Approximate values from a learned model for real and hypothetical materials

[ML-r²SCAN] SrLaYCo2 [I4/mmm]: imaginary part of the relative permittivity at 633 nm = 20.6
[ML-r²SCAN] SmTiNi [I4/mmm]: imaginary part of the relative permittivity at 633 nm = 19.9
[ML-r²SCAN] Y8GaSn2 [C2/m]: imaginary part of the relative permittivity at 633 nm = 16.6
[ML-r²SCAN+rVV10] tantalum trisulfide [P2_1/m]: imaginary part of the relative permittivity at 633 nm = 5.7
[ML-r²SCAN+rVV10] Pd3P2Te [P-3m1]: imaginary part of the relative permittivity at 633 nm = 16.6
[ML-r²SCAN] Y5Nb10Ga2Si3Sn3Sb2 [R3m]: imaginary part of the relative permittivity at 633 nm = 20.9
[ML-r²SCAN+rVV10] BaCuBi [P-6m2]: imaginary part of the relative permittivity at 633 nm = 19.4
[ML-r²SCAN] VLaNbO [P4/nmm]: imaginary part of the relative permittivity at 633 nm = 18.4
[ML-r²SCAN] Zn2Be17 [R-3m]: imaginary part of the relative permittivity at 633 nm = 21.3
[ML-r²SCAN] La2Pd3Ge2 [P-3m1]: imaginary part of the relative permittivity at 633 nm = 10.8
[ML-r²SCAN] SrAu2InSn [P4/nmm]: imaginary part of the relative permittivity at 633 nm = 16.3
[ML-r²SCAN] La2ZnIn [P4/mmm]: imaginary part of the relative permittivity at 633 nm = 22.5
[ML-r²SCAN] Ca2AlB6 [Pbam]: imaginary part of the relative permittivity at 633 nm = 8.0
[ML-r²SCAN] Ir2Si3 [P-3m1]: imaginary part of the relative permittivity at 633 nm = 12.1
[ML-r²SCAN] Zr8Sc2AlAg2PN4 [P4/mmm]: imaginary part of the relative permittivity at 633 nm = 18.9
[ML-r²SCAN] La2AlSi2 [Immm]: imaginary part of the relative permittivity at 633 nm = 21.7